Values estimated by a neural network (not calculations).

[ML-DFT (r2SCAN)] As3PS3Sc8 (space group R-3m, rhombohedral): reflectance dip wavelength = 634 nm
[ML-DFT (r2SCAN)] NiPd11Y (space group C2/m, monoclinic): reflectance dip wavelength = 458 nm
[ML-DFT (r2SCAN)] Ni2Pd3Pt2RhSn (space group Amm2, orthorhombic): reflectance dip wavelength = 497 nm
[ML-r2SCAN+rVV10] BaAg2BiSb (space group I4mm): reflectance dip wavelength = 541 nm
[ML-DFT (r2SCAN)] Ag4LiMgZn2 (space group R-3m, rhombohedral): reflectance dip wavelength = 461 nm
[ML-DFT (r2SCAN)] Ag2AuMg (space group P4/mmm, tetragonal): reflectance dip wavelength = 474 nm
[ML-DFT (r2SCAN)] Hf6N12Nb2TiY3 (space group I-4m2, tetragonal): reflectance dip wavelength = 409 nm
[ML-DFT (r2SCAN)] CuPa4Ru (space group F-43m, cubic): reflectance dip wavelength = 511 nm
[ML-DFT (r2SCAN)] CaNPt3 (space group I4mm, tetragonal): reflectance dip wavelength = 489 nm
[ML-r2SCAN+rVV10] Co4MgTe11V4 (space group P3m1, trigonal): reflectance dip wavelength = 531 nm
[ML-DFT (r2SCAN)] Cu3Ga2SnZn5 (space group P-6m2, hexagonal): reflectance dip wavelength = 624 nm
[ML-DFT (r2SCAN)] GaHfNiRu (space group F-43m, cubic): reflectance dip wavelength = 540 nm